A fitted model's guesses:

1. Ti$_{2}$Au$_{3}$Al [#65], (100) facet: ML-r²SCAN E$_{vac}$ − E$_{F}$ 4.45 eV